compound & functional & shortest nearest-neighbour distance across the interface [angstrom] \\
\hline
BaWO$_4$(112) (I4$_1$/a) deposited on Cu$_2$SiSe$_3$(010) (Cc) & ML-r2SCAN+rVV10 & 1.73 \\
R-3m RbYS2(10-14) on P63/mmc AuSn(0001) & ML-r2SCAN+rVV10 & 2.43 \\
HoAs(100) (Fm-3m) deposited on BiVO$_4$(110) (C2/c) & ML-r2SCAN+rVV10 & 2.22 \\
F-43m AlSb(110) on Ia-3 Lu2O3(110) & ML-r2SCAN+rVV10 & 1.77 \\
CoSi$_2$(111) (Fm-3m) deposited on ZrO$_2$(001) (P4$_2$/nmc) & ML-r2SCAN+rVV10 & 1.73 \\
4H SiC(11-20) deposited on YCuO$_2$(11-20) (P6$_3$/mmc) & ML-r2SCAN+rVV10 & 1.68 \\
I4/mcm W5Si3(101) on I41/amd HfSiO4(100) & ML-r2SCAN+rVV10 & 1.96 \\
NbN(100) (Fm-3m) deposited on Sr$_2$Nb$_2$O$_7$(010) (Cmc2$_1$) & ML-r2SCAN+rVV10 & 2.08 \\
ScAl$_3$(111) (Pm-3m) deposited on Cu$_2$S(100) (P4$_3$2$_1$2) & ML-r2SCAN+rVV10 & 2.37 \\
TaNi$_2$(001) (I4/mmm) deposited on Cu$_6$Sn$_5$(100) (C2/c) & ML-r2SCAN+rVV10 & 2.35 \\
TiS$_3$(10-1) (P2$_1$/m) deposited on As$_2$Se$_3$(010) (P2$_1$/c) & ML-r2SCAN+rVV10 & 3.10 \\
Pm-3m NdCd(110) on Pnma Ca2Si(001) & ML-r2SCAN+rVV10 & 2.90 \\
Sc$_2$Te$_3$(001) (Fddd) deposited on InGaP$_2$(100) (P-4m2) [zincblende (110)] & ML-r2SCAN+rVV10 & 2.56 \\
F-43m BeSe(110) on P-3m1 La2O3(01-11) & ML-r2SCAN+rVV10 & 1.46 \\
NaBr(100) (Fm-3m) deposited on BaZrN$_2$(001) (P4/nmm) & ML-r2SCAN+rVV10 & 2.53 \\
Co$_2$MnSi(111) (Fm-3m) deposited on ZnS(0001)A (P6$_3$mc) [4H polytype] & ML-r2SCAN+rVV10 & 2.17 \\
In(001) (I4/mmm) deposited on WC(11-20) (P-6m2) & ML-r2SCAN+rVV10 & 2.39 \\
NbAs(001) (I4$_1$md) deposited on Tm$_2$O$_2$S(0001) (P-3m1) & ML-r2SCAN+rVV10 & 2.11 \\
Cu$_2$S(101) (P4$_3$2$_1$2) deposited on BaSnO$_3$(100) (Pm-3m), lattice match 2 & ML-r2SCAN+rVV10 & 1.93 \\
Fm-3m SrO(100) on P42/mcm AgTaF6(001) & ML-r2SCAN+rVV10 & 2.06 \\
P63/mmc Be(0001) on Fm-3m NaF(100) & ML-r2SCAN+rVV10 & 2.40 \\
Cu(100) (Fm-3m) deposited on AgCu$_2$PS$_4$(110) (Pmn2$_1$) & ML-r2SCAN+rVV10 & 2.28 \\
LaN(100) (Fm-3m) deposited on SiSe$_2$(010) (Ibam) & ML-r2SCAN+rVV10 & 3.32 \\
ErSb(100) (Fm-3m) deposited on CoSn$_2$(100) (I4/mcm) & ML-r2SCAN+rVV10 & 2.76 \\